Estimates from a network trained on simulations (not simulated directly)

Hf(0001)/1L-GaSe contact
functional: ML-r2SCAN+rVV10
unrelaxed work of separation: 4.26 J/m²

monolayer MoSSe (S side down) on Ti(10-11)
functional: ML-r2SCAN+rVV10
unrelaxed work of separation: 4.20 J/m²

ZrN(100)/1L-phosphorene contact
functional: ML-r2SCAN+rVV10
unrelaxed work of separation: 1.40 J/m²

Au(110)/1L-Bi₂Se₃ contact
functional: ML-r2SCAN+rVV10
unrelaxed work of separation: 0.82 J/m²